Approximate values: calculated results with some random noise added.

The approximate hybrid DFT (HSE06) value of the metastable transition level below conduction band (+2/+1) for C_N-C_Ga in GaN is 2.97 eV.
With exchange and correlation described by approximate hybrid DFT (HSE06), the metastable transition level below conduction band (+6/+5) for C on O's site next to interstitial H in HfO2 (Pca21) (remark: C_O–H_i(+5) may not be converged) is 4.90 eV.
In this work, the metastable transition level below conduction band (-1/-2) for N_O-Li_Ga in β-Ga2O3 (No. 12) at the approximate hybrid DFT (HSE06) level is 1.4 eV.
For interstitial H next to interstitial N in monoclinic HfO2 (P21/c) (remark: the host may rearrange around H_i–N_i(-4); H_i–N_i(-4) may not be converged; H_i–N_i can rearrange into a lower defect), the metastable transition level below conduction band (-3/-4) expected from approximate hybrid DFT (HSE06) is 2.5 eV.
